Estimates for ideal, clean interfaces

compound; theory; remark; result
film of BaO2(001) [I4/mmm] on Cu2HgSiTe4(001) [I-42m]; ML-r²SCAN+rVV10; -; separation work 0.43 J/m²
film of Rb2PtC2(10-10) [P-3m1] on InI(010) [Cmcm]; ML-r²SCAN+rVV10; -; separation work 0.34 J/m²
film of ZnSnSb2(101) [I-42d] on PtO2(100) [Pnnm]; ML-r²SCAN+rVV10; -; separation work 2.28 J/m²
In(101) coating on ZnWO4(010); ML-r²SCAN+rVV10; this method failed a lab check: a work of adhesion's change between two substrates; ideal work of separation (W_sep) 0.48 J/m²
Pm-3m Ca3BiN(100) on P213 OsSi(100); ML-r²SCAN+rVV10; -; separation work 2.48 J/m²
Pnma LaYO3(110) on Fddd Ag2SeO4(001); ML-r²SCAN+rVV10; -; separation work 1.32 J/m²
film of ZrSiS(001) [P4/nmm] on RbCaF3(100) [Pm-3m]; ML-r²SCAN+rVV10; this method failed a lab check: work of separation; separation work 0.35 J/m²
R-3m PtCoO2(0001) on R-3c Zr3O(10-11); ML-r²SCAN+rVV10; -; separation work 6.2 J/m²
film of Nb3Se4(10-10) [P63/m] on HfTe2(0001) [P-3m1]; ML-r²SCAN+rVV10; -; separation work 0.79 J/m²
film of ZrNi3(0001) [P63/mmc] on LaAlO3(10-11) [R-3c]; ML-r²SCAN+rVV10; this method failed a lab check: work of separation; separation work 1.72 J/m²
film of SrMg(100) [Pm-3m] on Ge(111) [Fd-3m]; ML-r²SCAN+rVV10; this method failed a lab check: work of separation; separation work 2.1 J/m²
film of ScSi(010) [Cmcm] on V6Si5(011) [Ibam]; ML-r²SCAN+rVV10; -; separation work 2.75 J/m²
Sb(0001) coating on Pd-terminated PdCoO2(0001); ML-r²SCAN+rVV10; this method has passed no lab check, and failed one on pairs that react; ideal work of separation (W_sep) 2.61 J/m²
R-3c IrF3(10-11) on P42/mnm ZnSb2O6(100); ML-r²SCAN+rVV10; -; separation work 0.84 J/m²
film of Ti3B4(001) [Immm] on TiRu(110) [Pm-3m]; ML-r²SCAN+rVV10; -; separation work 3.75 J/m²
Cmcm La3TaO7(100) on Cmce Bi2TeO6(010); ML-r²SCAN+rVV10; -; separation work 1.15 J/m²